About these data: all values are estimated by a machine-learned model of the named method and are neither calculated nor measured. Some random noise has been added.

With the estimated HSE06 functional, the complex binding energy (sum of the two neutral formation energies minus that of the neutral pair) for O on the Si sublattice in the first coordination shell of Sr substituting for Ge in SiGe (F-43m) works out to 3.6 eV.
The estimated HSE06 functional places the neutral complex binding energy for one Hf atom in place of a host Ge atom adjacent to the Sr_Si substitutional defect in SiGe, ordered as zinc blende (the real alloy is random) at 1.9 eV.
With the estimated HSE06 functional, the binding energy (neutral pair relative to its separate neutral parts, positive if bound) for Ti at a site normally held by Ge in the first coordination shell of one Cr atom in an interstitial position in Ge works out to 1.68 eV.
Estimated HSE06 | the Na interstitial with substitutional La on the Si site as its nearest neighbour in SiGe, ordered as zinc blende (the real alloy is random) | neutral binding energy (referenced to the two isolated neutral defects, positive if pairing is favoured) | 1.8 eV
